Values estimated by a neural network for materials that may not exist:

crystal & symmetry & theory & bulk modulus B$_0$ [GPa] \\
\hline
C14H11N3S2 & P-1 & ML-r2SCAN+rVV10 & 12.1 \\
H1 La1 Pb1 & Cmcm & ML-r2SCAN meta-GGA & 54 \\
Mn6RuAl & Pm-3 & ML-r2SCAN meta-GGA & 97 \\
ScPdAu & Pnma & ML-r2SCAN meta-GGA & 132 \\